amorphous Ni38C38Co24 | ML-r2SCAN (remark: a learned potential made the glass; the modulus is about 15% above a fully relaxed glass's) | Young's modulus: 150 GPa
S0.46Ge0.28Se0.26 glass | ML-r2SCAN+rVV10 (remark: a learned potential made the glass) | Young's modulus: 13.0 GPa
amorphous Sn57La31Al12 oxynitride with 43% N | ML-r2SCAN+rVV10 (remark: a learned potential made the glass) | Young's modulus: 98 GPa
Te0.34Zn0.28Se0.24As0.14 glass | ML-r2SCAN+rVV10 (remark: a learned potential made the glass) | Young's modulus: 26.6 GPa
silicon calcium yttrium oxynitride glass (Si0.5Ca0.26Y0.24O1.411N0.14) | ML-r2SCAN+rVV10 (remark: a learned potential made the glass) | Young's modulus: 89 GPa
Ti0.45Al0.4La0.15O1.72 glass | ML-r2SCAN+rVV10 (remark: a learned potential made the glass) | Young's modulus: 122 GPa
amorphous Fe55Mo19Si13B13 | ML-r2SCAN (remark: a learned potential made the glass; the modulus is about 15% above a fully relaxed glass's) | Young's modulus: 171 GPa
B0.89Si0.11O1.55 glass | ML-r2SCAN+rVV10 (remark: a learned potential made the glass) | Young's modulus: 32.2 GPa
amorphous Zr50Ta40Lu10 oxide | ML-r2SCAN+rVV10 (remark: a learned potential made the glass) | Young's modulus: 117 GPa
glassy Ni0.66Si0.28Co0.06 | ML-r2SCAN (remark: a learned potential made the glass; the modulus is about 15% above a fully relaxed glass's) | Young's modulus: 135 GPa
a-La$_{0.72}$Al$_{0.18}$Si$_{0.1}$O$_{x}$N$_{y}$ (N/(N+O) = 0.71) | ML-r2SCAN+rVV10 (remark: a learned potential made the glass) | Young's modulus: 84 GPa
Ta0.53Zr0.28H0.19 glass (2.290 g/cc) | ML-r2SCAN+rVV10 (remark: a learned potential made the glass) | Young's modulus: 120 GPa
Sn0.75Ge0.25Ox glass | ML-r2SCAN+rVV10 (remark: a learned potential made the glass) | Young's modulus: 110 GPa
Al0.68Ga0.24Y0.05Sr0.03O1.49 glass | ML-r2SCAN+rVV10 (remark: a learned potential made the glass) | Young's modulus: 137 GPa
glassy Ni0.54Nb0.34Mo0.12 | ML-r2SCAN (remark: a learned potential made the glass; the modulus is about 15% above a fully relaxed glass's) | Young's modulus: 139 GPa
Sn0.35Ge0.26In0.23Zn0.16O1.73 glass | ML-r2SCAN+rVV10 (remark: a learned potential made the glass) | Young's modulus: 103 GPa
W0.35Sn0.25Zn0.22Ga0.18O2.04 glass | ML-r2SCAN+rVV10 (remark: a learned potential made the glass) | Young's modulus: 70 GPa
amorphous As15Si20Se65 | ML-r2SCAN+rVV10 (remark: a learned potential made the glass) | Young's modulus: 12.6 GPa
Zr0.61Hf0.34Si0.05Ox glass | ML-r2SCAN+rVV10 (remark: a learned potential made the glass) | Young's modulus: 139 GPa
amorphous In39W38Si23 oxide | ML-r2SCAN+rVV10 (remark: a learned potential made the glass) | Young's modulus: 58 GPa
Ti0.63Ta0.24Bi0.13O2.06 glass | ML-r2SCAN+rVV10 (remark: a learned potential made the glass) | Young's modulus: 102 GPa
amorphous Ti67Si24Ge9 oxide | ML-r2SCAN+rVV10 (remark: a learned potential made the glass) | Young's modulus: 91 GPa
La0.55Ta0.37Hf0.08O1.91 glass | ML-r2SCAN+rVV10 (remark: a learned potential made the glass) | Young's modulus: 88 GPa
glassy Sn0.53Hf0.47 | ML-r2SCAN+rVV10 (remark: a learned potential made the glass) | Young's modulus: 78 GPa